Surrogate-model predictions

At the ML-predicted HSE06 level, the 1NN complex of Lu on the Hf sublattice with Cu at an interstitial site in HfO2 in Pca21 (remark: shallow levels aren't counted) shows a E(-2/-4) − E_VBM of 6 eV.